Estimated by a model fitted to DFT

Task: estimate the ML-HSE06 result for Cl on Si's site next to vanadium (V, which isn't a vacancy) on Si's site in 4H-SiC (P63mc).
Answer: complex binding energy for (Cl_Si–vanadium_Si) (q = +2) formed from Cl_Si (q = +2) + vanadium_Si (q = 0) (> 0 is attractive) 0.74 eV

Task: estimate the ML-HSE06 result for the first-neighbour pair formed by the Nb-on-Hf substitution and a single As atom replacing O in m-HfO2.
Answer: binding energy (positive if they attract) (between neutral defects) 2.31 eV